compound & space group & system & theory & remark & result \\
\hline
Ca2 Eu1 Mg6 Sm2 Y4 & Cmcm, No. 63 & - & ML-DFT (r2SCAN) & - & transverse elastic wave velocity v_t 2.26 km s⁻¹ \\
Ca7Rh2Ag2 & P-1 & - & ML-DFT (r2SCAN) & - & universal elastic anisotropy index 1.00 \\
Cu1 Pt1 Si1 & Pnma, No. 62 & - & ML-DFT (r2SCAN) & - & C44 49.7 GPa \\
Pt₃Sn contact to ZnO(101̄0) & - & - & ML-r²SCAN with HSE06 band edges & this method failed a lab check & hole barrier height 2.29 eV \\
Hg2 O4 Zr1 & Fd3̄m, No. 227 & - & ML-DFT (r2SCAN) & - & zero-point energy (ZPE) 48.9 meV per atom \\
fluorite-type PtIn₂(111) with a C40 TaGe₂(101̄0) overlayer & - & - & ML-r²SCAN+rVV10 & - & Φ(TaGe₂) − Φ(PtIn₂) -0.23 eV \\
Cd1 O6 Ru1 Te1 & P3̄1c, No. 163 & for T = 300 K & ML-DFT (r2SCAN) & - & phonon frequency at which cumulative κ_lat reaches 50% of the total 62.8 1/cm \\
amorphous In81Pd19 oxide & - & - & ML-r²SCAN+rVV10 & a learned potential made the glass & ⟨CN_cation⟩ 5.50 \\
TbNiGe2 & Cmcm & - & ML-DFT (r2SCAN) & - & cohesive energy (E_coh) 4.90 eV atom⁻¹ \\
ordered Ti₀.₇₅Hf₀.₂₅C & I4/mmm, No. 139 & - & ML-DFT (r2SCAN) & - & ratio of absorption cross-section to particle volume for a small sphere suspended in water at wavelengths of 400 to 700 nm 12.5 μm²/μm³ \\
Al2 O2 Y5 & Imma, No. 74 & - & ML-DFT (r2SCAN) & - & Im ε_inter at ħω = 0.75 eV 25.5 \\
Al10 Mn2 U1 & Cmcm, No. 63 & - & ML-DFT (r2SCAN) & - & C66 64.8 GPa \\
Cr(110) on a fluorite-type CaF₂(110) substrate & - & - & ML-r²SCAN+rVV10 & this method failed a lab check & equilibrium wetting angle θ_eq 141 deg \\
Sc3In3Sb4 & Im-3m & - & ML-r²SCAN+rVV10 & - & volume per atom 25.1 Å³ per atom \\
B3 Cs1 H12 K2 & Ccc2, No. 37 & - & ML-r²SCAN shifted to the HSE06 gap & - & c-axis refractive index at 589 nm 1.56 \\
Ba2TaN3 & C2/c & - & ML-DFT (r2SCAN) & - & r2SCAN E_g w/o SOC 2.46 eV \\